Ca12 Cu6 La1 Nb3 O20 [Fm-3m] by ML-r2SCAN → bulk modulus 128 GPa